Estimated by a model fitted to DFT

Calculations on α-Pt$_{2}$Si(112)/tetragonal bismuth oxytelluride (103) with ML-estimated r²SCAN+rVV10 (remark: this method failed a lab check: work of separation) yield a work of separation of 1.3 J/m2.
With ML-estimated r²SCAN+rVV10, we obtain for tetragonal barium tungstate (001)/trigonal CaMg$_{2}$Bi$_{2}$(0001) a work of separation of 0.7 J/m2.
Calculations on trigonal platinum diselenide (0001)/rhombohedral Zr$_{3}$O(0001) with ML-estimated r²SCAN+rVV10 yield a work of separation of 2.35 J/m2.
With ML-estimated r²SCAN+rVV10, we obtain for rhombohedral KLaTe$_{2}$(01$\bar{1}$2)/orthorhombic BaCu$_{2}$Se$_{2}$(001) a work of separation of 0.8 J/m2.
Calculations on orthorhombic iron monoboride (001)/trigonal tantalum hemicarbide (10$\bar{1}$0) with ML-estimated r²SCAN+rVV10 yield a work of separation of 4.65 J/m2.
With ML-estimated r²SCAN+rVV10, we obtain for Sb(0001) on Sr-ended SrVO3(001) (cubic perovskite structure) (remark: this method has passed no lab check, and failed one on pairs that react) a work of separation of 0.62 J/m2.
With ML-estimated r²SCAN+rVV10, we obtain for cubic barium magnesium tungstate (100)/kesterite Cu$_{2}$ZnGeTe$_{4}$(100) a work of separation of 0.49 J/m2.
With ML-estimated r²SCAN+rVV10, we obtain for Ia-3 Gd2O3(110) on Pnma Ca2Si(011) a work of separation of 1.45 J/m2.
Calculations on trigonal dititanium oxide (0001)/hexagonal ZrNi$_{3}$(0001) with ML-estimated r²SCAN+rVV10 yield a work of separation of 4.65 J/m2.
Calculations on fcc platinum(111)/oP$_{10}$-CrB$_{4}$(100) with ML-estimated r²SCAN+rVV10 yield a work of separation of 4.57 J/m2.
Calculations on P63/mmc Pr(0001) on Pm-3m YZn(110) with ML-estimated r²SCAN+rVV10 yield a work of separation of 1.94 J/m2.
Calculations on hexagonal silicon nitride (10$\bar{1}$0)/tetragonal Zr$_{3}$GeO$_{8}$(101) with ML-estimated r²SCAN+rVV10 yield a work of separation of 2.55 J/m2.